## hexagonal HfZr3Sc3AgC3 [P63mc, no. 186]
ML-DFT-r2SCAN results
estimated bandgap energy: 0.00 eV

## amorphous aluminum zirconium silicon oxide (Al0.58Zr0.36Si0.06O1.71)
ML-DFT-r2SCAN results
remark: a learned potential made the glass
low-frequency dielectric constant: 13.3

## cubic ZrO2(111)/β-Mg2Si(111) stack
ML-r2SCAN+rVV10 with HSE06 band edges results
valence band discontinuity ΔE_v (positive if higher in ZrO2): -4.55 eV

## monoclinic BaNiI4O12 [Cc, no. 9]
ML-r2SCAN+rVV10 results
formation energy per atom: -0.87 eV per atom

## Be6SiO8 [Pnma], (120) surface, from the bulk band edges
ML-DFT-HSE06 results
ionization energy: 8.72 eV

## amorphous Ta79N21 oxynitride with 75% N
ML-DFT-r2SCAN results
remark: a learned potential made the glass
low-frequency dielectric constant: 25.1

## Ti4C3Sb [P63/mmc]
ML-DFT-r2SCAN results
modulus of rigidity: 116 GPa

## orthorhombic AgMn2AlS4 [Pmn21, no. 31], (230) slab
ML-DFT-r2SCAN results
specific surface energy: 0.51 J/m2

## trigonal PbInIO6 [P312, no. 149], (0001) slab
ML-DFT-r2SCAN results
ionization energy: 5.82 eV

## orthorhombic Ca4Ag3Au [Pmm2, no. 25]
ML-DFT-r2SCAN results
estimated bandgap energy: 0.00 eV

## amorphous B57Sr43 oxynitride with 21% N
ML-DFT-r2SCAN results
remark: a learned potential made the glass
low-frequency dielectric constant: 9.2

## trigonal PtS2(0001)/hexagonal PbI2(0001) [4H polytype] stack
ML-r2SCAN+rVV10 with HSE06 band edges results
valence band discontinuity ΔE_v (positive if higher in PtS2): 0.68 eV